ML estimates for known or invented materials

compound, theory, remark, valence offset (film less substrate) [eV]
BaSrTi2O6(100) [perovskite (110)]/BaGeF6(01-12) junction, ML-r²SCAN+rVV10 with HSE06 band edges, -, 3.72
PrOBr(001)/cubic ZnS(110) junction, ML-r²SCAN+rVV10 with HSE06 band edges, 4f levels left out, -0.97